# Neural-network predictions for materials that may not exist

1. ML HfSe₂ on a ZrSiSe electrode: ML-r²SCAN+rVV10 with HSE06 band edges (remark: this method failed a lab check) n-type barrier height 0.3 eV
2. HgGa₄P₄Se in R3m, rhombohedral, calcium substitutional on gallium, in the growth that favours it most: ML-r²SCAN with HSE06 band edges (remark: further charges may be stable) defect formation energy at mid-gap 1.9 eV
3. amorphous La₂O₃-Al₂O₃-SiO₂ (20 mol% Al₂O₃ and 18.2 mol% SiO₂, balance La₂O₃): ML-r2SCAN (remark: a learned potential made the glass) formation energy per atom -3.5 eV atom⁻¹
4. GaAlSb₂ in P4̄m2, tetragonal, aluminum vacancy (Va_{Al}) diffusion, ion charge: 3, path: the easiest: ML-HSE06 on a learned potential's paths activation energy for migration 1.8 eV
5. CaNi₅Rh₄₂(0001) in P3̄m1, trigonal: an ML model of the study of adsorption in HSE06 (starting from r²SCAN's structures) sulfur adsorption energy calculated with the HSE06 hybrid functional -2.0 eV
6. YSc₂MgO(110) in P4/mmm, tetragonal: ML-r²SCAN+rVV10 WF 3.2 eV
7. CuAs2 in P21/c, Ge on As's site, in the growth that favours it most: ML-r²SCAN with HSE06 band edges (remark: further charges may be stable) defect formation energy at mid-gap 0.4 eV
8. SrPtZn₄(0001) in P6̄m2, hexagonal: ML-r2SCAN surface energy per unit area 1.0 J/m^2